Calculated results with some random noise added

approximate r2SCAN run on Ga2O3, F_O with a neighbouring V_O carrying total charge +3, β-phase (remark: The guest and the vacancy have formal charges of one sign, so they may repel, and be kept together only by the definition) finished: migration barrier (along [0 1 0]) = 0.75 eV
approximate r2SCAN run on Y2O3 (space group Ia-3), Ti(Y) diffusing via V(Y) in charge state -2, bixbyite finished: migration energy (in all three dimensions) = 2.43 eV